Estimated by a model fitted to DFT

Formula	Theory	Remark	Interfacial work of separation [J/m^2]
BaAgSb(0001) [P6₃/mmc]/RuGa₂(010) [Fddd]	ML-predicted r²SCAN+rVV10	-	1.1
Ta₂B(001) [I4/mcm]/Mg(0001) [P6₃/mmc]	ML-predicted r²SCAN+rVV10	-	2.5
K(100) [Im3̄m]/Ag₂BaSnSe₄(001) [I222]	ML-predicted r²SCAN+rVV10	this method failed a lab check: work of separation	1.3
Gd₂BiO₂(001) [I4/mmm]/MoN(101̄0) [P6₃mc]	ML-predicted r²SCAN+rVV10	-	2.8
CaPdF₆(011̄2) [R3̄]/BiTaO₄(100) [Pnna]	ML-predicted r²SCAN+rVV10	-	0.9
ThP(100) [Fm3̄m]/NaHF₂(011̄2) [R3̄m]	ML-predicted r²SCAN+rVV10	this method failed a lab check: work of separation	0.6
Nb(110) [Im3̄m]/K₂MgH₄(001) [I4/mmm]	ML-predicted r²SCAN+rVV10	this method failed a lab check: work of separation	0.5
Li₂CN₂(101) [I4/mmm]/CaPtO₃(010) [Cmcm]	ML-predicted r²SCAN+rVV10	-	1.5
Fm-3m DyH2(110) on I4/m Ti5Te4(100)	ML-predicted r²SCAN+rVV10	-	1
GdScO₃(001) [Pnma]/CaSnF₆(011̄2) [R3̄]	ML-predicted r²SCAN+rVV10	-	1.5
Hf₃Ge₂(100) [P4/mbm]/V(110) [Im3̄m]	ML-predicted r²SCAN+rVV10	-	3.7
CoSi(111) [P2₁3]/Na₃Sb(0001) [P6₃/mmc]	ML-predicted r²SCAN+rVV10	this method failed a lab check: work of separation	1.2
Ca₂ZnN₂(001) [I4/mmm]/SrMg₂Bi₂(0001) [P3̄m1]	ML-predicted r²SCAN+rVV10	-	0.9
YSi₂(001) [I4₁/amd]/Ca₂Si(001) [Pnma]	ML-predicted r²SCAN+rVV10	this method failed a lab check: work of separation	1.5
ZrS(001) [P4/nmm]/CaBr₂(100) [Pnnm]	ML-predicted r²SCAN+rVV10	this method failed a lab check: work of separation	0.3
HfSi₂(010) [Cmcm]/LuN(100) [Fm3̄m]	ML-predicted r²SCAN+rVV10	this method failed a lab check: work of separation	1.7
LiGa(100) [Fd3̄m]/GaSb(100) [F4̄3m]	ML-predicted r²SCAN+rVV10	this method failed a lab check: work of separation	1.7
R-3c Ga2O3(10-11) on P42/mnm MnF2(100)	ML-predicted r²SCAN+rVV10	-	1
CoSn(0001) [P6/mmm]/Mo(111) [Im3̄m]	ML-predicted r²SCAN+rVV10	-	4.4
Rh(111) [Fm3̄m]/NiGe(001) [Pnma]	ML-predicted r²SCAN+rVV10	-	3.5
KHoS₂(101̄1) [R3̄m]/C(100) [Fd3̄m]	ML-predicted r²SCAN+rVV10	-	1.2
ScNi₂(100) [Fd3̄m]/Pd₂Ge(101̄0) [P6̄2m]	ML-predicted r²SCAN+rVV10	-	3.8
TlAgTe(100) [Pnma]/SrMg₂Sb₂(0001) [P3̄m1]	ML-predicted r²SCAN+rVV10	-	0.7
PaIr₃(111) [Pm3̄m]/Au(100) [Fm3̄m]	ML-predicted r²SCAN+rVV10	-	3.2